A fitted model's guesses

We ran ML-r2SCAN+rVV10 on chromium lutetium selenide (Cr2LuSe4) (Imma) and found that its unscreened Drude ħω_p is 1.84 eV. We ran ML-DFT-r2SCAN on yttrium nickel germanide (Y3Ni2Ge7) (R-3m) and found that its unscreened Drude ħω_p is 3.71 eV. We ran ML-DFT-r2SCAN on ZrGa5Ag8Au2 intermetallic (P-3m1) and found that its unscreened Drude ħω_p is 5.14 eV. We ran ML-DFT-r2SCAN on PtGe2S (P21/c) and found that its unscreened Drude ħω_p is 2.47 eV. We ran ML-r2SCAN+rVV10 on F2Pt2Bi (C2/c) and found that its unscreened Drude ħω_p is 2.84 eV. We ran ML-DFT-r2SCAN on W4Rh5Co intermetallic (Pmmm) and found that its unscreened Drude ħω_p is 5.47 eV. When Sc2Ti3Mn4Si5Mo6 (P4mm) is calculated with ML-DFT-r2SCAN, the unscreened Drude ħω_p is 2.36 eV. We ran ML-DFT-r2SCAN on YCo2SiB (I4mm) and found that its unscreened Drude ħω_p is 4.59 eV. When Mg8CuBi2Au intermetallic (C2/c) is calculated with ML-DFT-r2SCAN, the unscreened Drude ħω_p is 3.35 eV. When barium gold copper antimonide (Ba2Au4CuSb3) (P-4m2) is calculated with ML-DFT-r2SCAN, the unscreened Drude ħω_p is 3.62 eV. We ran ML-DFT-r2SCAN on Ca2AlAu2 intermetallic (P4/mbm) and found that its unscreened Drude ħω_p is 4.83 eV. We ran ML-DFT-r2SCAN on SbGeS (P4/nmm) and found that its unscreened Drude ħω_p is 5.34 eV. We ran ML-DFT-r2SCAN on Ti4NiIr intermetallic (P4/mmm) and found that its unscreened Drude ħω_p is 3.90 eV. When Sr14Ga30SnBi7Au25 (P-4m2) is calculated with ML-DFT-r2SCAN, the unscreened Drude ħω_p is 4.06 eV. We ran ML-DFT-r2SCAN on Sc5Ir4Au (P4/mmm) and found that its unscreened Drude ħω_p is 4.18 eV. We ran ML-DFT-r2SCAN on uranium osmium silicide (U3Os7Si4) (C2/m) and found that its unscreened Drude ħω_p is 1.89 eV. When Pd2AuAl intermetallic (Fmmm) is calculated with ML-DFT-r2SCAN, the unscreened Drude ħω_p is 4.14 eV. When strontium copper silicide (SrCu6Si6) (Immm) is calculated with ML-DFT-r2SCAN, the unscreened Drude ħω_p is 4.52 eV. When CaFe6Co2PPd11 (P4/nmm) is calculated with ML-DFT-r2SCAN, the unscreened Drude ħω_p is 3.89 eV. When Ti5AlSb2 (I4/mcm) is calculated with ML-DFT-r2SCAN, the unscreened Drude ħω_p is 2.44 eV. We ran ML-DFT-r2SCAN on calcium magnesium nickel phosphide (Ca2MgNi8P5) (I-4m2) and found that its unscreened Drude ħω_p is 2.79 eV. When BaSc2MgCo intermetallic (P4/mmm) is calculated with ML-DFT-r2SCAN, the unscreened Drude ħω_p is 2.55 eV. We ran ML-DFT-r2SCAN on Zr5C3Ag (Cmce) and found that its unscreened Drude ħω_p is 2.68 eV. We ran ML-DFT-r2SCAN on Ba2Mg10ZnIn7Ga6 (P312) and found that its unscreened Drude ħω_p is 4.19 eV. When Nb7Mo5 intermetallic (Cmmm) is calculated with ML-DFT-r2SCAN, the unscreened Drude ħω_p is 7.40 eV. We ran ML-DFT-r2SCAN on Sb2Ir5Zn5 (Pmmm) and found that its unscreened Drude ħω_p is 4.87 eV. When Ta15Bi6As4Se30 (Amm2) is calculated with ML-r2SCAN+rVV10, the unscreened Drude ħω_p is 1.82 eV. When LaZr3Sn3Te2S12 (Cm) is calculated with ML-r2SCAN+rVV10, the unscreened Drude ħω_p is 1.37 eV. When Ba3Bi2Br5F2 (I4/mmm) is calculated with ML-DFT-r2SCAN, the unscreened Drude ħω_p is 2.95 eV. We ran ML-DFT-r2SCAN on NiPt3Zn4 (P4/mmm) and found that its unscreened Drude ħω_p is 6.94 eV. We ran ML-DFT-r2SCAN on Ca5Ga3PdAu7 intermetallic (Pm) and found that its unscreened Drude ħω_p is 3.95 eV. When Ag3PdCr (C2/m) is calculated with ML-DFT-r2SCAN, the unscreened Drude ħω_p is 4.17 eV.